Au1 Ca4 In8 Pb2 Sn2 [No. 139] by ML-DFT-r2SCAN => estimated VBM–CBM gap 0.00 eV
BaRhZnGa [R3m] by ML-DFT-r2SCAN => estimated VBM–CBM gap 0.00 eV
H13 Li1 Mg4 Ru2 [No. 1] by ML-DFT-r2SCAN => estimated VBM–CBM gap 3.32 eV
CaCoRh2O5 [P-43m] by ML-r2SCAN+U => estimated VBM–CBM gap 1.13 eV